{"formula": "Mg0.1875Zn0.8125O–Al0.875Ga0.125N heterointerface grown on In0.125Ga0.875N(0001)", "xc": "ML-HSE06 + spin-orbit coupling", "remark": "this method failed a lab check", "electron barrier from the first layer into the second [eV]": 1.15}
{"formula": "P-43m Cu3NbSe4(100) on I41/amd HfSiO4(101)", "xc": "ML-r2SCAN+rVV10", "remark": "this method failed a lab check", "work of separation [J/m²]": 0.94}
{"formula": "Li2Ti10Bi5Sb9", "sg": "P6_3/mcm", "xc": "ML-r2SCAN+rVV10", "bulk modulus [GPa]": 69}
{"formula": "BaGa4O7", "sg": "Pnma", "xc": "ML-r2SCAN", "electronic permittivity by r2SCAN": 3.22}
{"formula": "P88In9As3 glass", "xc": "ML-r2SCAN", "remark": "a learned potential made the glass", "static dielectric constant": 13.1}
{"formula": "BaMnRuP2", "sg": "I-4m2", "case": "(100) surface", "xc": "ML-RPBE", "adsorption energy of Cl by RPBE [eV]": -1.92}
{"formula": "Ti4In3Al2", "sg": "C2/m", "xc": "ML-r2SCAN", "plasma frequency [eV]": 2.10}
{"formula": "cubic BaS (100) with a bcc Cr (110) overlayer", "xc": "ML-r2SCAN+rVV10 with HSE06 band edges", "remark": "this method failed a lab check", "electron barrier [eV]": 0.09}
{"formula": "Si3PH9", "sg": "P2_1/c", "xc": "ML-r2SCAN+rVV10", "hole mass [m_e]": 2.61}
{"formula": "ZnSbP", "sg": "P1", "xc": "ML-r2SCAN", "shear modulus [GPa]": 29.6}
{"formula": "Sr3Zn2Al7", "sg": "R-3m", "case": "neutral strontium vacancy, Sr-rich conditions", "xc": "ML-r2SCAN", "formation energy [eV]": 2.27}
{"formula": "MgCuSn", "sg": "F-43m", "xc": "ML-PBEsol + spin-orbit coupling", "phonon-limited resistivity at 300 K [μΩ cm]": 5.8}
{"formula": "Cs2NaMnO4", "sg": "P21/m", "xc": "ML-r2SCAN+U, with HSE06's ε∞", "static dielectric constant": 8.6}
{"formula": "two-layer Ni2SbTe2", "xc": "ML-r2SCAN+rVV10", "remark": "this method failed a lab check", "work of separation [J/m²]": 0.423}
{"formula": "Ba2CoMoO6", "sg": "Fm-3m", "case": "(111) surface, from the bulk band edges", "xc": "ML-r2SCAN", "ionization energy [eV]": 4.09}
{"formula": "a-Ga0.6Ti0.4O1.46N0.16/InGaP2 insulator-semiconductor interface", "xc": "ML-r2SCAN with hybrid band edges", "remark": "a learned potential made the glass; this method failed a lab check", "electron barrier [eV]": 0.91}
{"formula": "ZrMoGa3", "sg": "Cmmm", "xc": "ML-PBEsol", "bulk modulus [GPa]": 142}
{"formula": "PtMg3(100) surface", "sg": "Pnma", "xc": "ML-r2SCAN", "surface energy [J/m²]": 1.03}
{"formula": "GdBi7MgGe7Te20", "sg": "Cm", "case": "(010) surface", "xc": "ML-r2SCAN+rVV10", "surface energy [J/m²]": 0.52}
{"formula": "Mg3Fe2S6", "sg": "R3", "xc": "ML-r2SCAN", "shear modulus [GPa]": 15.5}
{"formula": "Y2ZrAu2Se(10-12) surface", "sg": "P6_3/mmc", "xc": "ML-r2SCAN", "work function [eV]": 3.34}
{"formula": "ZnNbFe4", "sg": "I4/mmm", "xc": "ML-r2SCAN", "plasma frequency [eV]": 3.64}
{"formula": "AlReO4(010) surface", "sg": "P2/c", "xc": "ML-r2SCAN", "surface energy [J/m²]": 1.26}
{"formula": "YPd6Sn", "sg": "Fm-3m", "xc": "ML-r2SCAN", "shear modulus [GPa]": 59}